ML estimates (not calculations)

[ML-r²SCAN+rVV10] monolayer HfSe2 on PtTe: unrelaxed work of separation W_sep = 0.29 J/m2
[ML-r²SCAN+rVV10] 1L-WSi₂N₄/Pd(110): unrelaxed work of separation W_sep = 0.77 J/m2
[ML-r²SCAN+rVV10] 1L-WSe₂/Sb(0001): unrelaxed work of separation W_sep = 0.26 J/m2
[ML-r²SCAN+rVV10] monolayer arsenene on TiSe2: unrelaxed work of separation W_sep = 0.27 J/m2
[ML-r²SCAN+rVV10] 1L-WSe₂/TiS₂: unrelaxed work of separation W_sep = 0.31 J/m2
[ML-r²SCAN+rVV10] monolayer HfSe2 on VS2: unrelaxed work of separation W_sep = 0.27 J/m2
[ML-r²SCAN+rVV10] 1L-SnSe/Ga(010): unrelaxed work of separation W_sep = 1.05 J/m2
[ML-r²SCAN+rVV10] monolayer MoSSe (Se side down) on Ru(0001): unrelaxed work of separation W_sep = 1.45 J/m2